Task: estimate the ML-HSE06 result for melt-quenched amorphous GeSiAs (atomic ratio Ge:Si:As = 23:63:14) (remark: a learned potential made the glass).
Answer: estimated gap without tail states 1.94 eV